{"formula": "junction between AlSb₀.₈₁₂₅As₀.₁₈₇₅ and MgTe₀.₆₂₅Se₀.₃₇₅, strained to InAs (001)", "xc": "ML-HSE06 with spin–orbit coupling", "remark": "this method failed a lab check", "conduction band offset ΔE_c (positive if lower in AlAs₀.₁₈₇₅Sb₀.₈₁₂₅) [eV]": 0.04}
{"formula": "Pb₁₈C₅N₁₇", "sg": "I4̄, no. 82", "xc": "ML-DFT-PBEsol", "B_0 [GPa]": 46.3}
{"formula": "AgCrP₂S₆", "sg": "C2/c, no. 15", "xc": "ML-hybrid DFT (HSE06)", "predicted band gap [eV]": 2.18}
{"formula": "TiS₂", "sg": "R3̄m, no. 166", "xc": "ML-r²SCAN+rVV10", "Drude plasma frequency [eV]": 1.12}
{"formula": "Mn₃WO₆", "sg": "R3, no. 146", "xc": "ML-HSE06, on the structure from r²SCAN+U", "electronic part of the relative permittivity (ε_el)": 4.82}
{"formula": "AlTaO₄", "sg": "I4₁md, no. 109", "case": "H interstitial defect", "xc": "ML-DD-RSH-CAM", "remark": "further charges may be stable", "transition level ε(+1/0) measured from the VBM [eV]": 4.57}
{"formula": "junction between In₀.₁₈₇₅Ga₀.₈₁₂₅As₀.₁₈₇₅Sb₀.₈₁₂₅ and Ga₀.₆₂₅Al₀.₃₇₅Sb, strained to In₀.₂₅Al₀.₇₅As₀.₂₅Sb₀.₇₅ (001)", "xc": "ML-HSE06 with spin–orbit coupling", "remark": "this method failed a lab check", "valence band offset ΔE_v (positive if lower in Al₀.₃₇₅Ga₀.₆₂₅Sb) [eV]": 0.12}
{"formula": "junction between Ga₀.₃₁₂₅In₀.₆₈₇₅As and In₀.₄₃₇₅Al₀.₁₈₇₅Ga₀.₃₇₅As₀.₈₇₅P₀.₁₂₅, strained to In₀.₂₅Ga₀.₇₅As (001)", "xc": "ML-HSE06 with spin–orbit coupling", "remark": "this method failed a lab check", "valence band offset ΔE_v (positive if lower in In₀.₄₃₇₅Al₀.₁₈₇₅Ga₀.₃₇₅As₀.₈₇₅P₀.₁₂₅) [eV]": 0.26}
{"formula": "junction between Al₀.₇₅In₀.₂₅N and In₀.₃₁₂₅Al₀.₄₃₇₅Ga₀.₂₅N, strained to GaN (0001)", "xc": "ML-HSE06 with spin–orbit coupling", "remark": "this method failed a lab check", "conduction band offset ΔE_c (positive if lower in In₀.₂₅Al₀.₇₅N) [eV]": -0.48}
{"formula": "junction between β-Al₀.₅In₀.₂₅Ga₁.₂₅O₃ and β-In₀.₅Al₀.₅GaO₃, strained to β-In₀.₂₅Ga₁.₇₅O₃ (010)", "xc": "an ML model of a dielectric-dependent hybrid with spin–orbit coupling", "remark": "this method failed a lab check", "conduction band offset ΔE_c (positive if lower in β-Al₀.₅In₀.₂₅Ga₁.₂₅O₃) [eV]": -0.28}
{"formula": "Ti3Bi on amorphous SiO2", "xc": "ML-DFT (r2SCAN)", "remark": "a learned potential made the glass; this method failed a lab check", "effective workfunction Φ_eff [eV]": 3.99}
{"formula": "V5Fe6Al", "sg": "Immm", "case": "neutral V vacancy, V-rich", "xc": "ML-DFT (r2SCAN)", "E_form [eV]": 2.15}